At the ML-r2SCAN with HSE06 band edges level, Ta₂Se on top of GaAs (001) (remark: this method failed a lab check) shows an n-type barrier height of 0.66 eV. According to ML-r²SCAN, triclinic AsO₂Te (P1) has a ΔH_f of -0.90 eV atom⁻¹.